crystal, space group, case, method, migration barrier [eV]
B2SO6, I-42m, "B migration by the vacancy mechanism, charge: 1, path: the easiest", ML-r2SCAN on a learned potential's paths, 1.80
Sr₃B₂N₄, "P4/mmm, No. 123", "diffusion of interstitial Sr, ion charge: 2, path: the easiest", ML-HSE06 on a learned potential's paths, 0.57
Ba₅(SbO₄)₃F, "P6₃/m, No. 176", "Ba diffusion via vacancies, ion charge: 2, path: the easiest", ML-r2SCAN on a learned potential's paths, 1.24
Gd2Cu5Bi3SeS4O5, P-1, "Cu migration by the interstitial mechanism, charge: 1, path: the easiest", ML-r2SCAN on a learned potential's paths, 0.14
Y₂CuIn₃, "P3m1, No. 156", "Cu diffusion via vacancies, path: the easiest", ML-r2SCAN on a learned potential's paths, 1.70
ordered Rb₀.₂₅Na₀.₇₅NO₃, "R32, No. 155", "diffusion of interstitial O, path: the easiest", ML-HSE06 on a learned potential's paths, 0.66
CuSnO₃, "R-3, No. 148", "Cu diffusion via vacancies, ion charge: 2, path: the easiest", ML-r2SCAN on a learned potential's paths, 1.94
MnS, "Fm-3m, No. 225", "S diffusion via vacancies, ion charge: -2, path: the easiest", ML-r2SCAN on a learned potential's paths, 1.55
BaCdSe₂, "P1, No. 1", "Ba diffusion via vacancies, ion charge: 2, path: the easiest", ML-r2SCAN+rVV10 on a learned potential's paths, 1.02
ZrCoRh₂P, "P4/mmm, No. 123", "Rh diffusion via vacancies, path: the easiest", ML-r2SCAN on a learned potential's paths, 2.13
Sr₃La(SiN₂)₂F₅, "Cm, No. 8", "Sr diffusion via vacancies, ion charge: 2, path: the easiest", ML-HSE06 on a learned potential's paths, 1.10
Ca₇CdBr₂Cl₁₄, "P4/mbm, No. 127", "Ca diffusion via vacancies, ion charge: 2, path: the easiest", ML-r2SCAN+rVV10 on a learned potential's paths, 0.93
CdTe₂, "Pbca, No. 61", "diffusion of interstitial Te, path: the easiest", ML-HSE06 on a learned potential's paths, 0.27
Lu₂O₃, "Ia-3, No. 206", "O diffusion via vacancies, ion charge: -2, path: the easiest", ML-HSE06 on a learned potential's paths, 1.07
Cu₂Mg₃(AsO₄)₃, "C2/c, No. 15", "O diffusion via vacancies, ion charge: -2, path: the easiest", ML-r2SCAN on a learned potential's paths, 0.75
BeGaSbSe, "R3m, No. 160", "diffusion of interstitial Se, path: the easiest", ML-HSE06 on a learned potential's paths, 0.62